Surrogate-model predictions for possibly hypothetical materials

- Na₃Ca₃Y₃B₂P₈O₃₂ [P1̄]: ML-r²SCAN predicted band gap 6.2 eV
- Sc₄Ge₄TeAu₇ [C2/m]: ML-DFT-LDA predicted band gap 0.0 eV